Surrogate-model predictions

{"formula": "P63/mmc Ti2AlN(0001) on F-43m ZrCoBi(110)", "xc": "ML-r²SCAN+rVV10", "remark": "this method failed a lab check: work of separation", "work of separation [J/m²]": 3.6}